Properties predicted by machine learning for known or invented materials (not first-principles results):

According to ML-r²SCAN+rVV10, Ho7ErCr4Te8Se16 (P2_1/m, no. 11) (remark: 4f moments left out) has a largest atom-resolved magnetic moment of 3.0 μB.
At the ML-r²SCAN+U level, Ta3Nb3Cu11O26 (P2_1, no. 4) shows a largest atom-resolved magnetic moment of 0.7 μB.
According to ML-r2SCAN, Sr2AlCo8Pd4Ru3 (C2/m) has a largest atom-resolved magnetic moment of 2.1 μB.
According to ML-r2SCAN, MnIn8Ga3FeCuAg (Fmm2, no. 42) has a largest atom-resolved magnetic moment of 3.5 μB.
According to ML-r2SCAN, YNi2Cu4 (I4/mmm, no. 139) has a largest atom-resolved magnetic moment of 0.4 μB.
According to ML-r2SCAN, Mg2CrNi3S3 (P-6m2, no. 187) has a largest atom-resolved magnetic moment of 3.1 μB.
According to ML-r²SCAN+U, KYMnWO6 (P21) has a largest atom-resolved magnetic moment of 4 μB.
At the ML-r2SCAN level, Pt2FeIn (Fm-3m, no. 225) shows a largest atom-resolved magnetic moment of 3.4 μB.